Machine-learning estimates, not calculations

With ML-predicted r²SCAN+rVV10, we obtain for cubic RbCl(100) covered by cubic PaN(100) (remark: this method failed a lab check: work of separation) a work of separation (WoS) of 0.41 J/m².